Estimated by a model fitted to DFT

With ML-predicted r²SCAN+rVV10, we obtain for scandium(0001) on top of Fe2P-structured palladium silicide (0001) (remark: this method has passed no lab check, and failed one on pairs that react) a W_sep of 3.75 J/m2.
Calculations on P6/mmm LaCu2(10-11) on C2/m Sr2Ru3O10(100) with ML-predicted r²SCAN+rVV10 yield a W_sep of 3.15 J/m2.
With ML-predicted r²SCAN+rVV10, we obtain for the yttrium disilicide (10-11) [P6/mmm]/lanthanum rhodate (001) [Pnma] interface (remark: this method failed a lab check: work of separation) a W_sep of 2.79 J/m2.
Calculations on the dititanium oxide (01-11) [P-3m1]/Sb2Te(0001) [P-3m1] interface with ML-predicted r²SCAN+rVV10 yield a W_sep of 1.65 J/m2.